# A fitted model's guesses for real and hypothetical materials (not calculations)

formula  functional  remark  effective work function [eV]
BaMg/HfO₂  ML-DFT-r2SCAN  a learned potential made the glass; this method failed a lab check  3.22
Mn₃Al/HfO₂, with 4.5 interfacial O atoms per nm²  ML-DFT-r2SCAN  a learned potential made the glass; this method failed a lab check  4.12
crystalline ScCuN₂/Al₂O₃, with 2 interfacial O atoms per nm²  ML-DFT-r2SCAN  a learned potential made the glass; this method failed a lab check  4.22
crystalline MoZrN2 on amorphous Al2O3 with 2 O/nm² between them  ML-DFT-r2SCAN  a learned potential made the glass; this method failed a lab check  4.40
BaLa on amorphous HfSiO4  ML-DFT-r2SCAN  a learned potential made the glass; this method failed a lab check  3.60
MoTa on amorphous SiO2  ML-DFT-r2SCAN  a learned potential made the glass; this method failed a lab check  4.01
Ag₃Tc/HfO₂  ML-DFT-r2SCAN  a learned potential made the glass; this method failed a lab check  4.05
largely disordered PtSc on amorphous HfO2  ML-DFT-r2SCAN  a learned potential made the glass; this method failed a lab check  3.58